## rhombohedral Cu2IrF [R-3m, rhombohedral]
ML-r²SCAN results
estimated energy gap: 0.00 eV

## triclinic Hf8Sc6Ge4O33 [P-1, triclinic]
ML-r²SCAN results
estimated energy gap: 4.72 eV

## NiTe12Zn3 [P4/mmm]
ML-r²SCAN results
estimated energy gap: 0.00 eV

## PbCd7Zn56O64 [Cm]
ML-r²SCAN results
estimated energy gap: 0.54 eV

## orthorhombic Ba2Ge3Si [Imm2, orthorhombic]
ML-r2SCAN+rVV10 results
estimated energy gap: 0.00 eV

## orthorhombic barium metavanadate [C222, orthorhombic]
ML-LDA results
estimated energy gap: 2.74 eV

## monoclinic Y2Mg2Ge3 [C2/m, monoclinic]
ML-r²SCAN results
estimated energy gap: 0.00 eV

## tetragonal Y3TaAg2O7 [P4_2/m, tetragonal]
ML-r2SCAN+U results
estimated energy gap: 0.32 eV

## CsHf6Te2Se2 [P-4m2]
ML-r2SCAN+rVV10 results
estimated energy gap: 0.00 eV

## rhombohedral Na5Li5Cu2Se2O4 [R3m, rhombohedral]
ML-r2SCAN+rVV10 results
estimated energy gap: 1.62 eV

## orthorhombic ScFe [Cmcm, orthorhombic]
ML-r²SCAN results
estimated energy gap: 0.00 eV

## CsYHgSe3 [P1]
ML-r2SCAN+rVV10 results
estimated energy gap: 1.88 eV

## Tb3Pd3Ga8 [Immm]
ML-r²SCAN results
remark: 4f levels left out
estimated energy gap: 0.00 eV

## Mg4Zr9Ti3Zn2S24 [P21/c]
ML-r²SCAN results
estimated energy gap: 0.00 eV

## monoclinic Al2TaV3O13 [C2/m, monoclinic]
ML-r²SCAN results
estimated energy gap: 2.71 eV

## monoclinic Y3Hf2In20Ge5 [Pm, monoclinic]
ML-r²SCAN results
estimated energy gap: 0.00 eV